Crystal, Theory, Remark, Result
junction between PbSnO₃ and PbZrO₃ on KTaO₃(001), an ML model of a dielectric-dependent hybrid+SOC, this method failed a lab check, conduction band offset Ec(PbZrO₃) − Ec(PbSnO₃) 0.36 eV
junction between LaInO₃ and KNbO₃ on KTaO₃(001), an ML model of a dielectric-dependent hybrid+SOC, this method failed a lab check, conduction band offset Ec(KNbO₃) − Ec(LaInO₃) -2.17 eV
Ba0.5Ca0.5HfO3/SrZr0.25Sn0.75O3 on SrZr0.5Hf0.5O3(001), an ML model of a dielectric-dependent hybrid+SOC, this method failed a lab check, conduction band offset Ec(SrZr₀.₂₅Sn₀.₇₅O₃) − Ec(Ba₀.₅Ca₀.₅HfO₃) -0.92 eV
junction between BaTi₀.₇₅Ge₀.₂₅O₃ and BiAl₀.₂₅Sc₀.₇₅O₃ on NdScO₃(001), an ML model of a dielectric-dependent hybrid+SOC, this method failed a lab check, conduction band offset Ec(BiAl₀.₂₅Sc₀.₇₅O₃) − Ec(BaTi₀.₇₅Ge₀.₂₅O₃) 0.81 eV
junction between NaTaO₃ and NaSbO₃ on GdScO₃(001), an ML model of a dielectric-dependent hybrid+SOC, this method failed a lab check, conduction band offset Ec(NaSbO₃) − Ec(NaTaO₃) -1.59 eV
β-Al0.75In0.5Ga0.75O3/β-Al1.5In0.5O3 on β-In0.25Ga1.75O3(001), an ML model of a dielectric-dependent hybrid+SOC, this method failed a lab check, conduction band offset Ec(β-Al₁.₅In₀.₅O₃) − Ec(β-Al₀.₇₅In₀.₅Ga₀.₇₅O₃) 0.72 eV
junction between PbZrO₃ and Ba₀.₅Pb₀.₅SnO₃ on PbHfO₃(001), an ML model of a dielectric-dependent hybrid+SOC, this method failed a lab check, conduction band offset Ec(Ba₀.₅Pb₀.₅SnO₃) − Ec(PbZrO₃) -1.35 eV
junction between AgTaO₃ and PbHf₀.₅Sn₀.₅O₃ on YLuO₃(001), an ML model of a dielectric-dependent hybrid+SOC, this method failed a lab check, conduction band offset Ec(PbHf₀.₅Sn₀.₅O₃) − Ec(AgTaO₃) 0.17 eV